Estimated by a model fitted to DFT

θ-aluminum oxide in C2/m, no. 12, diffusion of interstitial Co, +2 charge state
functional: ML-r2SCAN
migration barrier: 0.47 eV